Surrogate-model predictions

alpha-alumina, beryllium–zinc defect pair (Be_Al–Zn_Al)
functional: estimated HSE06
remark: shallow levels aren't counted
double acceptor level (1-/2-) above Ev: 1.85 eV

monoclinic hafnium oxide (space group P2_1/c), fluorine–iron defect pair (F_O–Fe_Hf)
functional: ML-estimated HSE06
remark: shallow levels aren't counted
double donor level (2+/1+) above Ev: 0.42 eV

w-aluminum nitride, yttrium dopant on an aluminum site complexed with interstitial vanadium
functional: ML-predicted HSE06
remark: shallow levels aren't counted
donor level (1+/0) above Ev: 4.1 eV

ordered Hf0.5Zr0.5O2 (space group Pc), copper–iron defect pair (Cu_Zr–Fe_Zr), chemically ordered alloy
functional: ML-predicted HSE06
remark: shallow levels aren't counted
transition level (4-/5-) above Ev: 3.65 eV

zinc-blende SiGe (space group F-43m), Ba on Ge's site next to interstitial O, an ordered alloy
functional: estimated HSE06
remark: shallow levels aren't counted
donor level (1+/0) above Ev: 0.23 eV